Task: estimate the ML-r²SCAN+rVV10 result for the ZnTe(100)/GaAs(100) interface (remark: this method failed a lab check).
Answer: ideal work of separation (W_sep) 1.9 J/m^2

Q: What does ML-DFT-r2SCAN give for ordered Ba4.5Sr4.5Ca3Mg3Pd10 (Cmc21, #36)?
A: The plasma frequency ω_p is 1.8 eV.

Q: What does ML-r²SCAN+rVV10 give for glassy (ZrO2)0.86(SiO2)0.14 (remark: a learned potential made the glass)?
A: The mass density ρ_m is 5.1 g cm⁻³.

Task: estimate the ML-DFT-r2SCAN result for HgZn2Si3As6 (I-42d, #122).
Answer: electronic dielectric permittivity ε_el (r2SCAN meta-GGA) 12

Q: What does ML-DFT-r2SCAN give for Ca2La5P3PtO5 (R-3m)?
A: The heat of formation is -2.7 eV per atom.

Q: What does ML-r²SCAN+rVV10 give for the (001) surface of LiSb3S5 (C2/m)?
A: The ionization energy is 5.5 eV.

Q: What does an ML model of the study of adsorption in HSE06+D4 (starting from r²SCAN+rVV10's structures) give for a (100)-oriented surface of Mn2InTiTe5 (I-4, #82)?
A: The energy of adsorption of CO from the D4-corrected HSE06 hybrid functional is -0.6 eV.

Task: estimate the ML-DFT-r2SCAN result for C dissolved in Pt at 800 K.
Answer: grain boundary segregation free energy -0.3 eV

Task: estimate the ML-RPBE result for a (001)-oriented surface of Y4CuAl (C2/c, #15).
Answer: RPBE adsorption energy of O -3.3 eV

Q: What does ML-r²SCAN+rVV10 give for BaLa3Tb2Sc2Te8 (P2, #3)?
A: The plasma frequency ω_p is 3.4 eV.

Q: What does ML-r²SCAN on a learned potential's paths give for Nb_i diffusion in NbV4Ru5 (P4/mmm, #123) (path: the easiest)?
A: The migration energy is 0.7 eV.

Task: estimate the ML-DFT-r2SCAN result for a (10-11)-oriented surface of CaTiN2 (R-3m, #166) (from the bulk band edges).
Answer: ionization energy 2.5 eV

Q: What does ML-r²SCAN+rVV10 with HSE06 band edges give for the tetragonal ZrO2(101)/Ta3N5(110) heterointerface?
A: The valence-band offset (ZrO2 minus Ta3N5) is -2.1 eV.

Task: estimate the ML-DFT-r2SCAN result for the (01-12) surface of Al4RhCl15 (R-3c).
Answer: ΔE_H2O* (r2SCAN) -1.2 eV

Q: What does ML-DFT-HSE06 give for a missing oxygen atom (v_O) in potassium yttrium carbonate (KY(CO3)2) (C2/c, #15) (remark: further charges may be stable)?
A: The acceptor ionization energy (0/-) is 5.8 eV.

Q: What does ML-DFT-r2SCAN give for GdCuSbO (P4/nmm, #129)?
A: The heat of formation is -1.8 eV per atom.

Task: estimate the ML-r²SCAN+rVV10 with HSE06 band edges result for interstitial copper (Cu_i) in copper(I) tetrathiophosphate (Cu3PS4) (I-42m, #121) (remark: further charges may be stable).
Answer: donor level (+/0) above E_v 1.5 eV

Q: What does ML-HSE06 + spin-orbit coupling give for a CdSe0.1875S0.8125/Al0.6875In0.3125P heterostructure (substrate: InP(001)) (remark: this method failed a lab check)?
A: The conduction-band offset (In0.3125Al0.6875P minus CdS0.8125Se0.1875) is 0.6 eV.

Task: estimate the ML-r²SCAN+rVV10 with HSE06 band edges result for monolayer ZrNCl on Ti3C2Cl2 (remark: this method failed a lab check).
Answer: Schottky barrier to the conduction band 0.2 eV

Task: estimate the ML-HSEsol result for RaAl4C2N2 (P42/m, #84).
Answer: heat of formation -0.6 eV per atom

Task: estimate the ML-r²SCAN with HSE06 band edges result for a beryllium interstitial defect (Be_i) in CaLa2Al2O7 (I4/mmm, #139) (growth conditions giving the lowest defect formation energy) (remark: further charges may be stable).
Answer: defect formation energy with E_F halfway between the VBM and CBM -0.5 eV

Task: estimate the ML-DFT-r2SCAN result for Fe5Pd3B (P63/mcm).
Answer: predicted E_g 0.0 eV

Task: estimate the ML-r²SCAN+rVV10 with HSE06 band edges result for Fm-3m PbSe(100) on Pm-3m SrZrO3(110).
Answer: valence-band offset (PbSe minus SrZrO3) 2.6 eV

Q: What does ML-DFT-r2SCAN give for the (0001) surface of Ba2Si6Sb (R-3m)?
A: The surface energy per unit area is 0.5 J/m^2.